Estimated by a model fitted to DFT

Within estimated r2SCAN+rVV10, I4/mmm WSi2(001) on I4/mcm RbN3(001) (remark: this method failed a lab check: work of separation) is found to have an ideal work of separation of 1 J/m^2.
a film of Tc(0001) on ZnF2(100) was studied in estimated r2SCAN+rVV10 (remark: this method failed a lab check: work of separation), where its ideal work of separation equals 1 J/m^2.
Within estimated r2SCAN+rVV10, Pm-3m LaB6(111) on P63/mmc Al5C3N(0001) (remark: this method failed a lab check: work of separation) is found to have an ideal work of separation of 1 J/m^2.
P4/mmm TiAl(110) on P-3m1 SiTe2(0001) was studied in estimated r2SCAN+rVV10, where its ideal work of separation equals 2 J/m^2.
Within estimated r2SCAN+rVV10, P63/mmc ZrNi3(10-10) on P63mc GaN(10-10) (remark: this method failed a lab check: work of separation) is found to have an ideal work of separation of 3.2 J/m^2.
P21/c MoO2(010) on Fm-3m AgBr(110) was studied in estimated r2SCAN+rVV10 (remark: this method failed a lab check: work of separation), where its ideal work of separation equals 0.5 J/m^2.
a film of TaNi3(001) on AlP(110) was studied in estimated r2SCAN+rVV10 (remark: this method failed a lab check: work of separation), where its ideal work of separation equals 2.7 J/m^2.
I4/mmm TiAl3(112) on Fm-3m Ag(111) was studied in estimated r2SCAN+rVV10, where its ideal work of separation equals 2.3 J/m^2.
Within estimated r2SCAN+rVV10, a film of ZrGe2(010) on Al(100) is found to have an ideal work of separation of 2.5 J/m^2.
Pm-3m HfRu(100) on Fm-3m SrO(100) was studied in estimated r2SCAN+rVV10 (remark: this method failed a lab check: work of separation), where its ideal work of separation equals 1.3 J/m^2.
Within estimated r2SCAN+rVV10, P4/mmm FeNi(101) on F-43m ZnTe(111)B (remark: this method failed a lab check: work of separation) is found to have an ideal work of separation of 1.5 J/m^2.
Within estimated r2SCAN+rVV10, Pnnm Zr2Se(100) on P-3m1 CaZn2P2(0001) (remark: this method failed a lab check: work of separation) is found to have an ideal work of separation of 1.1 J/m^2.
Pm-3m ScPt3(100) on P4/nmm PaAs2(001) was studied in estimated r2SCAN+rVV10, where its ideal work of separation equals 3.3 J/m^2.
Within estimated r2SCAN+rVV10, a film of ScPt(110) on RbSmO2(10-11) (remark: this method failed a lab check: work of separation) is found to have an ideal work of separation of 0.9 J/m^2.
a film of Ni2Si(001) on Li(110) was studied in estimated r2SCAN+rVV10, where its ideal work of separation equals 2.7 J/m^2.
the Cu(001)–SnO2(100) (rutile structure) interface was studied in estimated r2SCAN+rVV10 (remark: this method failed a lab check: a work of adhesion's change between two substrates), where its ideal work of separation equals 1.4 J/m^2.